According to ML-DFT (r2SCAN), La2CoCu2 (P2/c) has a bare plasma frequency ω$_{pl}$ of 2.12 eV.
At the ML-DFT (r2SCAN) level, tetragonal AlCCrY$_{2}$ (#123) shows a bare plasma frequency ω$_{pl}$ of 2.73 eV.
According to ML-DFT (r2SCAN), orthorhombic Au$_{3}$Ba$_{6}$F (#36) has a bare plasma frequency ω$_{pl}$ of 1.40 eV.
According to ML-DFT (r2SCAN), tetragonal IrNiPdRh (#99) has a bare plasma frequency ω$_{pl}$ of 5.69 eV.
At the ML-DFT (r2SCAN) level, Mg5Rh6Si (Cmmm) shows a bare plasma frequency ω$_{pl}$ of 5.68 eV.
At the ML-DFT (r2SCAN) level, tetragonal MgNiSn$_{4}$ (#140) shows a bare plasma frequency ω$_{pl}$ of 4.87 eV.
According to ML-DFT (r2SCAN), hexagonal AsPd$_{6}$Si$_{2}$ (#189) has a bare plasma frequency ω$_{pl}$ of 4.42 eV.
According to ML-DFT (r2SCAN), cubic AlMg$_{3}$Zn$_{2}$ (#227) has a bare plasma frequency ω$_{pl}$ of 4.51 eV.